Estimates for ideal, clean interfaces

At the ML-estimated r2SCAN+rVV10 level, P-3m1 Ti2O(10-10) on R-3m KPrS2(10-14) (remark: this method failed a lab check: work of separation) shows a work per unit area to separate the interface into two free surfaces of 1.54 J/m2. At the ML-estimated r2SCAN+rVV10 level, Cmcm LaRh(010) on Pm-3m SrTiO3(110) (remark: this method failed a lab check: work of separation) shows a work per unit area to separate the interface into two free surfaces of 1.25 J/m2. At the ML-estimated r2SCAN+rVV10 level, the Hf2Si(211)/Pt(100) interface shows a work per unit area to separate the interface into two free surfaces of 5.6 J/m2. At the ML-estimated r2SCAN+rVV10 level, the Zn(0001)/WC(10-10) interface shows a work per unit area to separate the interface into two free surfaces of 2.02 J/m2. According to ML-estimated r2SCAN+rVV10, the TaIr3(100)/TiRu(100) interface has a work per unit area to separate the interface into two free surfaces of 6 J/m2. At the ML-estimated r2SCAN+rVV10 level, P63/m Ti3Se4(10-10) on Pca21 ZrO2(110) (remark: this method failed a lab check: work of separation) shows a work per unit area to separate the interface into two free surfaces of 1.87 J/m2. At the ML-estimated r2SCAN+rVV10 level, the Ni3P(100)/RbTbSe2(10-14) interface (remark: this method failed a lab check: work of separation) shows a work per unit area to separate the interface into two free surfaces of 1.34 J/m2. According to ML-estimated r2SCAN+rVV10, the Pd7Se2(10-1)/Cr(100) interface has a work per unit area to separate the interface into two free surfaces of 3.4 J/m2. According to ML-estimated r2SCAN+rVV10, Fm-3m Cu(110) on Pbcn Mo2C(010) has a work per unit area to separate the interface into two free surfaces of 3.55 J/m2. At the ML-estimated r2SCAN+rVV10 level, the Ti2O3(01-12)/bcc W(110) interface shows a work per unit area to separate the interface into two free surfaces of 2.91 J/m2. At the ML-estimated r2SCAN+rVV10 level, Ama2 Sr2SnS4(100) on Pm-3m TlCl(110) shows a work per unit area to separate the interface into two free surfaces of 0.5 J/m2. At the ML-estimated r2SCAN+rVV10 level, the ZrS2(0001)/Ag2SiS3(10-1) interface shows a work per unit area to separate the interface into two free surfaces of 0.21 J/m2. According to ML-estimated r2SCAN+rVV10, the ScAl3(110)/AuSn(10-11) interface has a work per unit area to separate the interface into two free surfaces of 2.44 J/m2. At the ML-estimated r2SCAN+rVV10 level, the Ti2O(0001)/CdTe(111)B interface (remark: this method failed a lab check: work of separation) shows a work per unit area to separate the interface into two free surfaces of 2.54 J/m2. At the ML-estimated r2SCAN+rVV10 level, the Fe3O4(100)/SiSe2(110) interface (remark: this method failed a lab check: work of separation) shows a work per unit area to separate the interface into two free surfaces of 0.36 J/m2. At the ML-estimated r2SCAN+rVV10 level, the Ta4AlC3(0001)/Hf3Te2(001) interface shows a work per unit area to separate the interface into two free surfaces of 1.64 J/m2. According to ML-estimated r2SCAN+rVV10, P42/mnm IrO2(100) on I4/mmm TaNi2(001) has a work per unit area to separate the interface into two free surfaces of 3.83 J/m2. According to ML-estimated r2SCAN+rVV10, the CuAu(101)–HfSiO4(101) interface (remark: this method failed a lab check: a work of adhesion's change between two substrates) has a reversible work per unit area to separate the interface into two free surfaces of 0.99 J/m2. At the ML-estimated r2SCAN+rVV10 level, the BaPd(010)/VP(10-10) interface shows a work per unit area to separate the interface into two free surfaces of 1.23 J/m2. According to ML-estimated r2SCAN+rVV10, the Y2BiO2(103)/RbHoO2(10-14) interface (remark: this method failed a lab check: work of separation) has a work per unit area to separate the interface into two free surfaces of 0.9 J/m2. At the ML-estimated r2SCAN+rVV10 level, the Ta5N6(0001)/InF3(0001) interface (remark: this method failed a lab check: work of separation) shows a work per unit area to separate the interface into two free surfaces of 3.38 J/m2. At the ML-estimated r2SCAN+rVV10 level, the hexagonal C(0001)/wurtzite CuI(0001)B interface (remark: this method failed a lab check: work of separation) shows a work per unit area to separate the interface into two free surfaces of 0.22 J/m2. At the ML-estimated r2SCAN+rVV10 level, Cmcm SrSn(001) on I4/mmm Tb2O2Te(101) (remark: this method failed a lab check: work of separation) shows a work per unit area to separate the interface into two free surfaces of 0.86 J/m2. According to ML-estimated r2SCAN+rVV10, P63/mmc Ti(10-11) on Pnnm FeAs2(001) (remark: this method failed a lab check: work of separation) has a work per unit area to separate the interface into two free surfaces of 4.46 J/m2.